Approximate values from a learned model for materials that may not exist (not simulated directly):

With ML-HSE06 with spin–orbit coupling, we obtain for InxGa1−xAs (x = 0.1875)/InxAl1−xAs (x = 0.4375) on In0.1875Ga0.8125As(001) (remark: this method failed a lab check) a hole barrier from the first layer into the second of 0.24 eV.

Calculations on InP/In0.75Al0.25As0.25P0.75 on InP(001) with ML-HSE06 with spin–orbit coupling (remark: this method failed a lab check) yield a hole barrier from the first layer into the second of -0.04 eV.

Calculations on AlxGa1−xN (x = 0.4375)/CdxZn1−xO (x = 0.1875) on Mg0.125Zn0.875O(0001) with ML-HSE06 with spin–orbit coupling (remark: this method failed a lab check) yield a hole barrier from the first layer into the second of -0.33 eV.

With ML-HSE06 with spin–orbit coupling, we obtain for Zn0.6875Cd0.3125S0.125Se0.875/Al0.9375Ga0.0625As0.625P0.375 on GaAs(001) (remark: this method failed a lab check) a hole barrier from the first layer into the second of -0.32 eV.

With ML-HSE06 with spin–orbit coupling, we obtain for Al0.5Ga0.5As0.625P0.375/GaP0.5625Sb0.4375 on GaAs(001) (remark: this method failed a lab check) a hole barrier from the first layer into the second of -0.75 eV.

With ML-HSE06 with spin–orbit coupling, we obtain for AlxGa1−xP (x = 0.5625)/AlxGa1−xP (x = 0.3125) on In0.1875Ga0.8125P(001) (remark: this method failed a lab check) a hole barrier from the first layer into the second of -0.16 eV.

Calculations on HgxCd1−xS (x = 0.375)/Hg0.375Cd0.625S0.875Te0.125 on MgSe0.875Te0.125(001) with ML-HSE06 with spin–orbit coupling (remark: this method failed a lab check) yield a hole barrier from the first layer into the second of -0.24 eV.

Calculations on InxGa1−xAs (x = 0.9375)/In0.1875Al0.8125As0.75Sb0.25 on InP(110) with ML-HSE06 with spin–orbit coupling (remark: this method failed a lab check) yield a hole barrier from the first layer into the second of 0.28 eV.

With ML-HSE06 with spin–orbit coupling, we obtain for In0.25Al0.5625Ga0.1875As/GaAs on GaP0.3125Sb0.6875(001) (remark: this method failed a lab check) a hole barrier from the first layer into the second of -0.39 eV.

With ML-HSE06 with spin–orbit coupling, we obtain for InP/InxGa1−xP (x = 0.625) on GaP(110) (remark: this method failed a lab check) a hole barrier from the first layer into the second of 0.16 eV.

Calculations on InP/HgxZn1−xSe (x = 0.0625) on GaAs(001) with ML-HSE06 with spin–orbit coupling (remark: this method failed a lab check) yield a hole barrier from the first layer into the second of 0.47 eV.

Calculations on ZnTe/Al0.8125Ga0.1875As0.4375Sb0.5625 on AlP(001) with ML-HSE06 with spin–orbit coupling (remark: this method failed a lab check) yield a hole barrier from the first layer into the second of -0.07 eV.